However they are worded, all statements below give machine-learned estimates of the named method's results, not calculations or measurements. Some random noise has been added.

At the ML-predicted HSE06 level, the defect-pair binding energy (all species neutral, positive for attraction) for an interstitial Zn atom with a single Ni atom replacing Si as its nearest neighbour in SiGe, ordered as zinc blende (the real alloy is random) is 2.2 eV.
In ML-predicted HSE06, the interstitial trapping energy associated with an extra N atom between lattice sites bound to a vacant site bordered by three Mg in substitutional positions in germanium (remark: all defects neutral) is 4.67 eV.
Here the binding energy (cost of moving the two defects far apart, all species neutral) for the Cd_Si substitutional defect paired with the In_Ge substitutional defect at nearest-neighbour distance in SiGe is given by ML-predicted HSE06 as 0.6 eV.
Evaluating the trapping energy (energy released when the neutral cluster binds one more neutral interstitial) for the defect in Si (Fd-3m) made by adding Nb at an interstitial site to a dopant-vacancy complex of composition N3V with ML-predicted HSE06 gives about 1.53 eV.
The ML-predicted HSE06 prediction for the pair binding energy (neutral charge states, negative if unbound) of SiGe, ordered as zinc blende (the real alloy is random) containing the Se_Si substitutional defect and Ag on the Ge sublattice as nearest neighbours is 2.24 eV.
For a pair of adjacent defects in germanium comprising Li occupying one Ge site and substitutional S on the Ge site (remark: all defects neutral), the ML-predicted HSE06 defect-pair binding energy is about 2.7 eV.
If you need the pair binding energy for a single Pt interstitial in the first coordination shell of one F atom in an interstitial position in SiGe, ordered as zinc blende (the real alloy is random) (remark: all defects neutral), ML-predicted HSE06 gives 1.2 eV.
For reference, the ML-predicted HSE06 attachment energy (one extra neutral interstitial joining a neutral cluster, positive if bound) for B at an interstitial site attached to a vacancy with three Mg on neighbouring lattice sites in Si (Fd-3m) is 2.79 eV.
Within the ML-predicted HSE06 approximation, the neutral complex binding energy for the 1NN complex of the Pd_Ge substitutional defect with a substitutional Na atom in Ge (Fd-3m) takes the value 1.7 eV.
Question: For SiGe containing the Br-on-Ge substitution and the Mg-on-Ge substitution as nearest neighbours, what is the association energy (energy released on pairing, with all species neutral) in ML-predicted HSE06? Answer: 1.98 eV.
For SiGe (F-43m) containing the Ag_Si substitutional defect and interstitial O as nearest neighbours, the ML-predicted HSE06 pair stabilization energy (energy saved by combining two neutral defects into a neutral complex) is 0.50 eV.
The ML-predicted HSE06 functional places the binding energy (drop in energy from two distant neutral defects to one neutral pair) for the Au interstitial and Ta occupying one Ge site in adjacent positions in the Ge (Fd-3m) lattice at 2.6 eV.
The table lists the ML-predicted HSE06 neutral-state binding energy for an extra Hf atom between lattice sites paired with substitutional Nb at nearest-neighbour distance in germanium as 2.0 eV.
This section concerns a vacant site bordered by two Be in substitutional positions in germanium after capturing one Ta atom in an interstitial position, whose attachment energy (one extra neutral interstitial joining a neutral cluster, positive if bound) in ML-predicted HSE06 is 2.7 eV.
The cumulative binding energy for the Al4V cluster in silicon (remark: all defects neutral), according to ML-predicted HSE06, is 4.6 eV.
In the case of interstitial vanadium added to a monovacancy with two S substituted in its first shell in Ge (remark: all defects neutral), the incremental interstitial binding energy from ML-predicted HSE06 is 3.0 eV.
For a single O atom replacing Ge immediately neighbouring In at a site normally held by Ge in SiGe, ordered as zinc blende (the real alloy is random), the binding energy (separated minus paired, all defects neutral) at the ML-predicted HSE06 level of theory is 1.33 eV.
The pair binding energy (neutral charge states, negative if unbound) obtained with ML-predicted HSE06 for SiGe (F-43m) with substitutional N on the Ge site sitting right next to Sc at a site normally held by Si is 3.1 eV.
